barium titanium tantalum oxide Ba5Ti4TaO15 (Cmmm) by ML-r2SCAN+U -> Young's modulus E 257 GPa
NaPr2(CN2)2F3 (C2/c) by ML-r2SCAN+rVV10 -> Young's modulus E 106 GPa
Sn3Ge3Sb2Au4 (P-4m2) by ML-r2SCAN+rVV10 -> Young's modulus E 54 GPa
barium titanium niobium oxide Ba11Ti3Nb4O30 (I4_1/a) by ML-r2SCAN meta-GGA -> Young's modulus E 128 GPa